* B4O11Ta2 (#2): ML-r2SCAN+D4 magnetic moment per atom 0.000 μB per atom